Estimates, from a fitted model

# ML-estimated smallest direct gap of SbF5: 6.99 electron-volts
# ML-estimated bandgap of Cd0.36Zn0.64Se: 2.22 electron-volts
# ML-estimated thermal conductivity of Co2Ge0.6Si0.4: 11.3 W/(m K)
# ML-estimated formation enthalpy per atom of YMnZn3: -0.20 eV/atom
# ML-estimated bandgap of Yb2ZnSe4 (Fd-3m, no. 227): 1.66 electron-volts
# ML-estimated Debye temperature of Pd2CGe: 226 K
# ML-estimated bandgap of ordered Al0.8Ga0.2N: 4.96 electron-volts
# ML-estimated shear modulus G of TiMoAl: 53 GPa